At the ML-r²SCAN+rVV10 with HSE06 band edges level, CuPd(110)/rock salt-type CaO(001) shows an E_c − E_F at the interface of 3.01 eV.
According to ML-DFT-r2SCAN, a-Mg-Ga-Y-O (cation ratio Mg:Ga:Y = 66:20:14) (remark: a learned potential made the glass) has an energy of formation of -2.78 eV atom⁻¹.
At the ML-DFT-r2SCAN level, K2Sb2SO3 [C2/m] shows an optical dielectric constant calculated with r2SCAN of 3.95.
According to ML-r²SCAN+rVV10 with HSE06 band edges, Co substituting for Li in chalcopyrite LiAlTe₂ (remark: further charges may be stable) has a (0/−) thermodynamic transition level above the valence band edge of 2.73 eV.